- trigonal CaCd₂Sb₂(0001)/SiC(110) [F-43m]: ML-r2SCAN+rVV10 with HSE06 band edges conduction offset (film less substrate) -0.03 eV
- olivine-type Ca₂GeO₄(010)/tetragonal InPS₄(100): ML-r2SCAN+rVV10 with HSE06 band edges conduction offset (film less substrate) 1.42 eV
- P4/mmm K2PdCl4(201) on Pm-3m SrZrO3(110): ML-r2SCAN+rVV10 with HSE06 band edges conduction offset (film less substrate) -2.43 eV
- cubic NaF(100)/tetragonal AlGaAs₂(001) [zincblende (100)]: ML-r2SCAN+rVV10 with HSE06 band edges conduction offset (film less substrate) 1.79 eV
- perovskite KMgH₃(110)/tetragonal Ca₄Sb₂O(001): ML-r2SCAN+rVV10 with HSE06 band edges conduction offset (film less substrate) -0.13 eV
- orthorhombic Si₂CN₄(100)/cubic SrS(100): ML-r2SCAN+rVV10 with HSE06 band edges conduction offset (film less substrate) 1.66 eV
- SiO₂(100) [P4₃2₁2]/orthorhombic Sb₂S₃(100): ML-r2SCAN+rVV10 with HSE06 band edges conduction offset (film less substrate) 2.84 eV
- orthorhombic SrSi₆N₈(010)/trigonal MgO₂H₂(0001): ML-r2SCAN+rVV10 with HSE06 band edges conduction offset (film less substrate) -1.18 eV